Machine-learning estimates, not calculations

- LaNi₂(111)/CoSi(100) interface: ML-r2SCAN+rVV10 work of interfacial separation 2.9 J/m²
- Nb₃Sn(110)/AuZn(110) interface: ML-r2SCAN+rVV10 work of interfacial separation 3.9 J/m²